Rough figures, taken from calculations and perturbed at random.

The value we adopt for the approximate r2SCAN upper limit on E_mig for 3D diffusion of the Ca–vacancy pair moving on the Zn sublattice in wurtzite zinc monoxide (P63mc, q = -2) is 1.0 eV.
The approximate r2SCAN result for the energy of partitioning from GaAs into AlAs of interstitial Cu at the AlAs/GaAs(001) interface (areal density 1.56 × 10¹⁴ cm⁻²) is about -0.2 eV.
Entry for a NbO contact to InAlP2(001) (remark: this method failed its lab check): approximate r2SCAN with HSE06 band edges n-SBH = 1.22 eV.
For WSi2N4/SnS2 bilayer, the approximate r2SCAN+rVV10 with HSE06 band edges conduction band step from SnS2 to WSi2N4 is 2.0 eV.
The migration energy along [0 0 1] for Cr_i migration in rutile tin(IV) oxide (P42/mnm, q = +3, unpaired electrons: 3) (remark: By the program's test, r2SCAN's top is a crossing of two electronic states, and not a smooth saddle), according to approximate HSE06, is 1.47 eV.
According to approximate r2SCAN, the segregation energy E_seg from the Si0.5Ge0.5 interior for Br as an interstitial at the interface of Si0.5Ge0.5 on Si(111) (1.95×10¹⁴ per cm²) (remark: another sort of site lies lower; the alloy is an ordered stand-in) equals 0.0 eV.
Our approximate HSE06 estimate of the association energy (energy cost of separating the pair) for neutral pair from neutral constituents for the (Zn_Al–F_O) defect complex in sapphire (aluminum(III) oxide) is about 7.84 eV.
